Calculated results with some random noise added

| Crystal | Symmetry | System | Functional | Remark | Result |
|---|---|---|---|---|---|
| α-Al2O3 | - | Ca_Al-Cu_i pair | approximate HSE06 | Ca_Al–Cu_i(+3) may not be converged | transition level below conduction band (+3/+2) 7.87 eV |
| wurtzite GaN | P63mc | nearest-neighbor pair of the Ga vacancy and Zn in place of one Ga atom | approximate HSE06 | Zn_Ga–v_Ga(0) can rearrange into a lower defect; the host may rearrange around Zn_Ga–v_Ga(0); Zn_Ga–v_Ga can rearrange into a lower defect | E_C − ε(0/-1) 1.63 eV |
| cuprite Cu2O | - | first-neighbour pair formed by the V_O defect and Mg substituting for Cu | approximate HSE06 | Mg_Cu–v_O(0) has rearranged away from the named sites | 0/-1 level below the conduction band minimum 0.2 eV |